# Neural-network predictions for real and hypothetical materials

At the ML-r²SCAN+rVV10 level, a-As18Te6Se76 (remark: a learned potential made the glass) shows a density of 4.4 g/cm3.
According to ML-r²SCAN+rVV10, amorphous Se66Si25Ge9 oxide (remark: a learned potential made the glass) has a density of 3.8 g/cm3.
At the ML-r²SCAN+rVV10 level, amorphous 56.1Al2O3·19.3Y2O3·24.6SiO2 (remark: a learned potential made the glass) shows a density of 3.5 g/cm3.
At the ML-r²SCAN+rVV10 level, a-Ge38Sb62 (remark: a learned potential made the glass) shows a density of 5.9 g/cm3.
According to ML-r²SCAN+rVV10, a-Zn21As23S56 (remark: a learned potential made the glass) has a density of 3.3 g/cm3.
At the ML-r2SCAN meta-GGA level, amorphous Fe79Ni12B9 alloy (remark: a learned potential made the glass) shows a density of 7.7 g/cm3.
At the ML-r²SCAN+rVV10 level, amorphous 83Ta2O5·17Nb2O5 (remark: a learned potential made the glass) shows a density of 6.9 g/cm3.
At the ML-r²SCAN+rVV10 level, amorphous 30.4Lu2O3·24.3La2O3·19.1Al2O3·26.1ZrO2 (remark: a learned potential made the glass) shows a density of 6.6 g/cm3.
At the ML-r²SCAN+rVV10 level, amorphous Al50Y22Si21Hf7 oxide (remark: a learned potential made the glass) shows a density of 4.0 g/cm3.
At the ML-r2SCAN meta-GGA level, amorphous Fe46Co23Zr19B12 alloy (remark: a learned potential made the glass) shows a density of 7.5 g/cm3.
According to ML-r²SCAN+rVV10, amorphous 63In2O3·27Y2O3·10Lu2O3 (remark: a learned potential made the glass) has a density of 6.7 g/cm3.
At the ML-r²SCAN+rVV10 level, amorphous 59.5SiO2·32.4CaO·8.1Al2O3 (remark: a learned potential made the glass) shows a density of 2.7 g/cm3.
According to ML-r²SCAN+rVV10, a-Si17Sb20Te63 (remark: a learned potential made the glass) has a density of 5.1 g/cm3.
At the ML-r²SCAN+rVV10 level, a-Ge11Si35Se54 (remark: a learned potential made the glass) shows a density of 3.5 g/cm3.
According to ML-r2SCAN meta-GGA, a-Ti54Si25B21 (remark: a learned potential made the glass) has a density of 4.3 g/cm3.
According to ML-r²SCAN+rVV10, amorphous 79ZrO2·15HfO2·6BaO (remark: a learned potential made the glass) has a density of 6.1 g/cm3.
At the ML-r²SCAN+rVV10 level, amorphous 83.7WO3·10.5Nb2O5·5.8Bi2O3 (remark: a learned potential made the glass) shows a density of 5.4 g/cm3.
According to ML-r²SCAN+rVV10, amorphous Y52Al34Sr14 oxynitride with 62% N (remark: a learned potential made the glass) has a density of 4.4 g/cm3.
At the ML-r2SCAN meta-GGA level, a-Ta21Ni21B58 (remark: a learned potential made the glass) shows a density of 9.9 g/cm3.
At the ML-r²SCAN+rVV10 level, a-Nb0.8Hf0.2O1.629N0.514 (remark: a learned potential made the glass) shows a density of 5.7 g/cm3.
According to ML-r²SCAN+rVV10, amorphous 80.2SiO2·11.4B2O3·8.4La2O3 (remark: a learned potential made the glass) has a density of 2.9 g/cm3.
According to ML-r²SCAN+rVV10, amorphous 56.9Bi2O3·21.1WO3·16.3HfO2·5.7Y2O3 (remark: a learned potential made the glass) has a density of 8.1 g/cm3.
According to ML-r²SCAN+rVV10, amorphous 45.7In2O3·26.7Ga2O3·27.6SiO2 (remark: a learned potential made the glass) has a density of 5.7 g/cm3.
At the ML-r²SCAN+rVV10 level, amorphous 75SnO2·12.5P2O5·12.5Al2O3 (remark: a learned potential made the glass) shows a density of 5.1 g/cm3.